Values estimated by a neural network for real and hypothetical materials:

With ML-r²SCAN, we obtain for crystalline Ga on Al₂O₃, interfacial oxygen 4.5 nm⁻² (remark: a learned potential made the glass) a rigid work of separation of 2.26 J/m^2.
Calculations on amorphous Ta61Si29Ti10 oxide with ML-r²SCAN (remark: a learned potential made the glass) yield an ε(0) of 12.8.
Calculations on Mo₃In on Al₂O₃ with ML-r²SCAN (remark: a learned potential made the glass; this method failed a lab check) yield a Φm,eff of 4.08 eV.
With ML-r²SCAN, we obtain for LaYPd4 (F-43m) a predicted band-gap energy of 0.00 eV.
With ML-r2SCAN+rVV10, we obtain for AlCrSb3PdSe2 (P3) a formation energy per atom of -0.39 eV atom⁻¹.
Calculations on migration of the In vacancy in ScInHfS₅ (Cm) (ion charge: 2, path: the easiest) with ML-r2SCAN+rVV10 on a learned potential's paths yield a diffusion energy barrier of 1.18 eV.
Calculations on amorphous Ge₁₅Si₂₂Te₆₃ with ML-r2SCAN+D3 (remark: a learned potential made the glass) yield a ΔEf of 0.04 eV atom⁻¹.
With ML-r2SCAN with HSE06 band edges, we obtain for Ti₃AlC₂ on top of α-Ga₂O₃(0001) (remark: this method failed a lab check) a φBn of -0.20 eV.
Calculations on a (100)-oriented SnPb₂S₂O₄ surface (Imm2) with ML-r²SCAN yield a γ_surf of 0.38 J/m^2.
With ML-r2SCAN+U and HSE06, we obtain for SrSc3Ta6MoO21 (P42/mnm) a static dielectric constant of 32.5.
With ML-r2SCAN+rVV10, we obtain for amorphous As₂₉Ge₂₂Te₄₉ (remark: a learned potential made the glass) a Young's modulus (Y) of 22.5 GPa.
Calculations on Os(0001) on TiSi-ended Ti5Si3(0001) (Mn5Si3 structure) with ML-r2SCAN+rVV10 (remark: this method failed a lab check) yield an ideal work of separation of 4.66 J/m^2.